Estimated by a model fitted to DFT

estimated r²SCAN+rVV10 gives Im-3m Na(110) on R-3m RbSmSe2(10-14) (remark: this method failed a lab check: work of separation) a work of separation of 0.47 J/m².
estimated r²SCAN+rVV10 predicts that P-6m2 NbN(10-10) on F-43m AlSb(111)B (remark: this method failed a lab check: work of separation) has a work of separation of 0.87 J/m².
estimated r²SCAN+rVV10 predicts that fluorite-structured BaF2(110) covered by Re(0001) (remark: this method failed a lab check: a work of adhesion's change between two substrates) has a work of separation of 0.45 J/m².
estimated r²SCAN+rVV10 predicts that Im-3m Mo(111) grown on Fm-3m Yb(100) has a work of separation of 2.68 J/m².
estimated r²SCAN+rVV10 predicts that P2_1/c MoO2(010) grown on Fm-3m ThN(111) has a work of separation of 3.57 J/m².
estimated r²SCAN+rVV10 gives Pnma CoB(001) grown on P-3m1 Ti2O(01-11) a work of separation of 4.27 J/m².
estimated r²SCAN+rVV10 predicts that Ccce AuSn4(001) grown on Pm-3m ScPt(110) has a work of separation of 1.67 J/m².
estimated r²SCAN+rVV10 gives P6_3/mmc Re(10-10) grown on P-3m1 Sb2Te(0001) a work of separation of 2.11 J/m².
estimated r²SCAN+rVV10 gives Im-3m Ta(110) on Fm-3m NiSi2(110) a work of separation of 4.14 J/m².
estimated r²SCAN+rVV10 gives I4/mmm La2BiO2(101) grown on Cmcm ZrSi2(010) a work of separation of 1.92 J/m².
estimated r²SCAN+rVV10 gives Fm-3m CoSi2(110) on Fd-3m LaRh2(111) a work of separation of 3.09 J/m².
estimated r²SCAN+rVV10 gives P6_3/mmc Ti3Al(10-10) grown on Pnma IrSi(011) a work of separation of 4.16 J/m².
estimated r²SCAN+rVV10 gives Pm-3n V3Ge(100) grown on P-3m1 Co2AlSi2(11-20) a work of separation of 3.49 J/m².
estimated r²SCAN+rVV10 predicts that P6_3/mmc MnBi(10-10) grown on R-3m RbDyO2(10-14) (remark: this method failed a lab check: work of separation) has a work of separation of 0.42 J/m².
estimated r²SCAN+rVV10 predicts that Pm-3m ScPt(110) grown on Fm-3m LiBr(110) (remark: this method failed a lab check: work of separation) has a work of separation of 0.58 J/m².
estimated r²SCAN+rVV10 gives Pm-3m TmAu(100) grown on C2/m Nb6C5(11-1) a work of separation of 3.37 J/m².
estimated r²SCAN+rVV10 gives Pbam PbZrO3(001) grown on I-4 ZnIn2Se4(001) a work of separation of 1.18 J/m².
estimated r²SCAN+rVV10 gives I4/m Ti4O5(100) on I41/amd YSi2(001) a work of separation of 2.11 J/m².
estimated r²SCAN+rVV10 predicts that P6_3/mmc Er(0001) grown on I4/mcm CuAl2(101) has a work of separation of 3.01 J/m².
estimated r²SCAN+rVV10 gives Im-3m W(110) grown on Pnma PrScO3(100) (remark: this method failed a lab check: work of separation) a work of separation of 2.18 J/m².
estimated r²SCAN+rVV10 gives Cmcm CaAg(010) grown on Cmcm Pd3S(111) a work of separation of 2.59 J/m².
estimated r²SCAN+rVV10 predicts that Pm-3m UO3(100) grown on I-4 Cu2ZnSnSe4(100) has a work of separation of 0.7 J/m².
estimated r²SCAN+rVV10 gives Im-3m Ta(100) grown on Pmmn TaNi3(001) a work of separation of 4.73 J/m².
estimated r²SCAN+rVV10 gives P-3m1 Ta2C(0001) on P63/mmc Zr(0001) a work of separation of 4.79 J/m².
estimated r²SCAN+rVV10 gives FeSi-structured RhSi(110) covered by Pd(111) (remark: this method has passed no lab check, and failed one on pairs that react) a work of separation of 3.82 J/m².
estimated r²SCAN+rVV10 predicts that P-3m1 ZrTe2(0001) on Pm-3m CoAl(111) has a work of separation of 2.39 J/m².
estimated r²SCAN+rVV10 predicts that P-62m Pd2Si(0001) grown on Fm-3m KBr(100) (remark: this method failed a lab check: work of separation) has a work of separation of 0.48 J/m².
estimated r²SCAN+rVV10 predicts that P6_3/mmc Zr(0001) grown on Pm-3m MgAu(100) has a work of separation of 3.16 J/m².
estimated r²SCAN+rVV10 gives P6_3/mmc Hf(10-11) grown on P4/mmm CoPt(101) a work of separation of 4.78 J/m².
estimated r²SCAN+rVV10 predicts that P4_2/m PdS(110) grown on P4_2/mnm ZnF2(110) has a work of separation of 0.29 J/m².
estimated r²SCAN+rVV10 gives R-3 CaSnO3(01-12) grown on Fm-3m Na2O(110) a work of separation of 1.44 J/m².
estimated r²SCAN+rVV10 predicts that P-6m2 MoP(10-11) grown on Pm-3m TmMg(110) has a work of separation of 3.39 J/m².